Surrogate-model predictions

[surrogate HSE06] silicon, Li_i interstitial next to interstitial sodium: Fermi-level-dependent binding energy at mid-gap = -0.33 eV
[ML-estimated HSE06] wurtzite GaN, nearest-neighbor pair of a Be_i interstitial and rhenium replacing a gallium atom: complex binding energy, Re_Ga(-1) + Be_i(+2) → Re_Ga–Be_i(+1) = 1.72 eV
[estimated HSE06] α-Al2O3, Sn occupying one Al site and the C_i defect side by side: neutral-state association energy = 2.04 eV
[ML-HSE06] monoclinic HfO2, substitutional Sn on the Hf site immediately neighbouring N at a site normally held by O: pair binding energy at total charge +5 = 0.4 eV
[surrogate HSE06] tetragonal SrTiO3 (I4/mcm), Te_O-Co_i pair: energy lowering upon pairing, Te_O(0) + Co_i(0) → Te_O–Co_i(0) = 0.19 eV
[ML-predicted HSE06] quartz-type GeO2, Be_Ge-Ga_Ge pair: binding energy (positive if they attract) (Be_Ge(0) + Ga_Ge(0) → Be_Ge–Ga_Ge(0)) = 1.26 eV
[estimated HSE06] 4H-SiC, nearest-neighbour pair of Ga substituting for Si and one La atom in place of a host Si atom: fixed-charge binding energy for Ga_Si(-1) + La_Si(+1) → Ga_Si–La_Si(0) = 0.61 eV
[ML-HSE06] beta-Ga2O3, interstitial Na atom as a nearest neighbour of substitutional Na on the Ga site: fixed-charge binding energy for Na_Ga(-2) + Na_i(+1) → Na_Ga–Na_i(-1) = 1.33 eV